orthorhombic Ag2ZnScF7 (Imm2), Ag vacancy hopping, ion charge: 1, path: the easiest | ML-HSE06 on a learned potential's paths | migration barrier E_m: 0.14 eV